compound & symmetry & case & method & remark & result \\
\hline
Mg2VNi3Sb3 & Cc & - & ML-r2SCAN and r2SCAN+rVV10 & - & static dielectric constant 28 \\
Tl2TeO6 & P212121, No. 19 & - & ML-r2SCAN+rVV10 & - & conduction-band effective mass 0.19 m_e \\
amorphous Hf2Ac2O7 on GaN & - & - & ML-r2SCAN with hybrid band edges & a learned potential made the glass; this method failed a lab check & conduction-band offset ΔE_c (Hf2Ac2O7 relative to GaN) 1.7 eV \\
Ba2CaTi3O9 & R-3, No. 148 & - & ML-HSE06 & - & predicted bandgap 4.2 eV \\
natroxalate (sodium oxalate) & - & migration of the oxygen vacancy, ion charge: -2, path: the easiest & ML-r2SCAN on a learned potential's paths & - & activation barrier for hopping 0.7 eV \\
CsBaNaSiTe4 & P21/c, No. 14 & - & ML-r²SCAN & - & ε_∞ (r2SCAN) 5.1 \\
Se14H15N3S & P-1, No. 2 & - & ML-HSE06 & - & predicted bandgap 2.2 eV \\
zinc silicon nitride & P21/c, No. 14 & (1 0 0) slab & ML-r²SCAN & - & ionization potential 5.4 eV \\
GaAs/Al0.1875Ga0.8125As0.9375Sb0.0625 heterojunction, (110) orientation, at the in-plane lattice constant of GaAs0.625P0.375 & - & - & ML-HSE06 with spin–orbit coupling & this method failed a lab check & valence band offset E_v(GaAs) − E_v(Al0.1875Ga0.8125As0.9375Sb0.0625) 0.0 eV \\
glassy (SiO2)0.654(La2O3)0.282(MgO)0.064 & - & - & ML-r²SCAN & a learned potential made the glass & energy of formation (E_form) -3.3 eV atom⁻¹ \\
Hf4BP2 & R-3m, No. 166 & (10-17) slab & ML-RPBE & - & RPBE adsorption energy of H -1.3 eV \\
potassium zinc fluoride & P63/mmc, No. 194 & - & ML-HSE06, on the structure from r2SCAN & - & ε_∞ (HSE06) 2.1 \\
NaSbO3/La0.5Y0.5ScO3 heterojunction, (001) orientation, at the in-plane lattice constant of La0.5Y0.5ScO3 & - & - & an ML model of a dielectric-dependent hybrid with spin–orbit coupling & this method failed a lab check & conduction band offset E_c(La0.5Y0.5ScO3) − E_c(NaSbO3) 3.9 eV \\
Bi3Sb5Te2Se7S3 & P21/m & (102) surface & ML-r2SCAN+rVV10 & - & ionization potential 5.3 eV \\
VPt2/AlSb(110) metal-semiconductor junction & - & - & ML-r²SCAN & - & specific interfacial energy -0.1 J m-2 \\
glassy Si0.41B0.33Al0.26O0.68N0.68 & - & - & ML-r²SCAN & a learned potential made the glass & static relative permittivity 6.6 \\